crystal & symmetry & system & method & estimated band gap energy at the crystal face [eV] \\
\hline
Cs2IrF6 (cesium hexafluoroiridate(IV)) & P-3m1, no. 164 & (0001)-oriented surface & ML-r2SCAN & 0.5 \\